Machine-learning estimates, not calculations

ML-DFT-HSE06 predicts that a complex of a boron substitutional on silicon and a niobium substitutional on silicon in quartz (silicon(IV) oxide) (#154) (remark: shallow levels aren't counted) has a charge-state transition level (+1/0) referenced to the VBM of 0.81 eV.